Estimated by a model fitted to DFT

Within surrogate r2SCAN+rVV10, ZnTe(111)A covered by PdCu3(111) (remark: this method failed a lab check: work of separation) is found to have a work of separation W_sep of 1.2 J m-2. Within surrogate r2SCAN+rVV10, Ti(10-10) covered by Ti2GaN(0001) is found to have a work of separation W_sep of 4.46 J m-2. Ag(110) covered by PtGe(001) was studied in surrogate r2SCAN+rVV10, where its work of separation W_sep equals 1.86 J m-2. ZrTe3(001) covered by Mo3Ga(110) was studied in surrogate r2SCAN+rVV10, where its work of separation W_sep equals 2.41 J m-2. MgMoN2(10-12) covered by Co2FeAl(110) was studied in surrogate r2SCAN+rVV10 (remark: this method failed a lab check: work of separation), where its work of separation W_sep equals 2.76 J m-2. Within surrogate r2SCAN+rVV10, I4/mmm Ca4As2O(001) on P42/nmc HfO2(001) is found to have a work of separation W_sep of 0.94 J m-2. Pm-3m KZnF3(100) on Pm-3m BaSnO3(110) was studied in surrogate r2SCAN+rVV10, where its work of separation W_sep equals 1.62 J m-2. Within surrogate r2SCAN+rVV10, ScB2(11-20) covered by PdSi(011) is found to have a work of separation W_sep of 4 J m-2. BaZnOS(010) covered by tetragonal YSi2(001) was studied in surrogate r2SCAN+rVV10 (remark: this method failed a lab check: work of separation), where its work of separation W_sep equals 0.64 J m-2. Within surrogate r2SCAN+rVV10, Fm-3m NaH(100) on P-3m1 Rb2PtC2(10-10) is found to have a work of separation W_sep of 0.19 J m-2. Within surrogate r2SCAN+rVV10, BaSnO3(100) covered by SrHfO3(010) is found to have a work of separation W_sep of 3.13 J m-2. Within surrogate r2SCAN+rVV10, CdSnP2(110) covered by InSe(0001) [P63/mmc] is found to have a work of separation W_sep of 0.21 J m-2. Within surrogate r2SCAN+rVV10, BaCO3(001) covered by IrSi(101) (remark: this method failed a lab check: work of separation) is found to have a work of separation W_sep of 0.55 J m-2. Cs2P3(111) covered by Ba2In2O5(100) was studied in surrogate r2SCAN+rVV10, where its work of separation W_sep equals 0.98 J m-2. MgCN2(11-20) covered by ZnF2(101) was studied in surrogate r2SCAN+rVV10, where its work of separation W_sep equals 0.98 J m-2. the MoN(10−11) (δ-MoN structure)–Ba(110) interface was studied in surrogate r2SCAN+rVV10 (remark: this method has passed no lab check, and failed one on pairs that react), where its work of separation W_sep equals 1.96 J m-2. Pnma NiSi(011) on Fm-3m Al(111) was studied in surrogate r2SCAN+rVV10, where its work of separation W_sep equals 2.18 J m-2. Within surrogate r2SCAN+rVV10, Os(0001) on Al2SiO5(101) (andalusite structure) (remark: this method failed a lab check: a work of adhesion's change between two substrates) is found to have a work of separation W_sep of 1.05 J m-2. Pbam Ca2SnO4(101) on R-3m NaTlO2(10-14) was studied in surrogate r2SCAN+rVV10, where its work of separation W_sep equals 0.87 J m-2. Ru(0001) covered by ScAl3(110) was studied in surrogate r2SCAN+rVV10, where its work of separation W_sep equals 3.85 J m-2. δ-NbN(100) covered by MoP(10-10) was studied in surrogate r2SCAN+rVV10, where its work of separation W_sep equals 3.14 J m-2. Within surrogate r2SCAN+rVV10, CdO(100) covered by GaF3(10-14) is found to have a work of separation W_sep of 0.77 J m-2. R-3m MoB2(10-14) on I41/amd Sn(110) was studied in surrogate r2SCAN+rVV10, where its work of separation W_sep equals 2 J m-2. TiO2(100) [P42/mnm] covered by cubic GeTe(100) was studied in surrogate r2SCAN+rVV10, where its work of separation W_sep equals 0.29 J m-2. P63/m Nb3Te4(10-10) on R-3 Pd20Te7(11-20) was studied in surrogate r2SCAN+rVV10, where its work of separation W_sep equals 1.42 J m-2. AlAsO4(0001) covered by V2AlC(0001) was studied in surrogate r2SCAN+rVV10 (remark: this method failed a lab check: work of separation), where its work of separation W_sep equals 3.42 J m-2. cubic ZnS(110) covered by RbTmS2(0001) was studied in surrogate r2SCAN+rVV10, where its work of separation W_sep equals 0.2 J m-2. Within surrogate r2SCAN+rVV10, SrS(100) covered by LiI(110) is found to have a work of separation W_sep of 0.33 J m-2. Within surrogate r2SCAN+rVV10, P-6m2 WC(10-10) on P63/mmc InSe(0001) (remark: this method failed a lab check: work of separation) is found to have a work of separation W_sep of 0.31 J m-2. Within surrogate r2SCAN+rVV10, I4/mmm K2HgO2(110) on Pbca ZnAs(001) is found to have a work of separation W_sep of 0.66 J m-2. Within surrogate r2SCAN+rVV10, P63/mmc Cr2AlC(0001) on P63/mmc InGaO3(0001) (remark: this method failed a lab check: work of separation) is found to have a work of separation W_sep of 2.59 J m-2. Within surrogate r2SCAN+rVV10, P63/mmc Zr(10-10) on P3221 SiO2(01-11) (remark: this method failed a lab check: work of separation) is found to have a work of separation W_sep of 2.59 J m-2.